Surrogate-model predictions

crystal & theory & remark & work of separation [J/m²] \\
\hline
P42/n Zr3Ge(100) on Fm-3m CdF2(110) & ML-r2SCAN+rVV10 & this method failed a lab check: work of separation & 3.16 \\
PtCoO2(11-20) [R-3m] on a Na2HgO2(001) [I4/mmm] substrate & ML-r2SCAN+rVV10 & this method failed a lab check: work of separation & 0.94 \\
TbMg(110) [Pm-3m] on a cobalt(0001) [P63/mmc] substrate & ML-r2SCAN+rVV10 & - & 3.2 \\
I4/mmm Mn2Au(001) on Immm Ti3B4(001) & ML-r2SCAN+rVV10 & - & 3.35 \\
ZrW2(111) [Fd-3m] on a ZrIr3(111) [Pm-3m] substrate & ML-r2SCAN+rVV10 & - & 5.86 \\
Cmcm HfTe5(010) on R-3m Pt2Te3(0001) & ML-r2SCAN+rVV10 & - & 0.26 \\
tantalum nitride (11-20) [P-6m2] on a sodium nitrate (10-11) [R-3c] substrate & ML-r2SCAN+rVV10 & this method failed a lab check: work of separation & 1.85 \\
Ru5Si3(110) [Pbam] on a sodium lutetium sulfide (10-14) [R-3m] substrate & ML-r2SCAN+rVV10 & this method failed a lab check: work of separation & 1.82 \\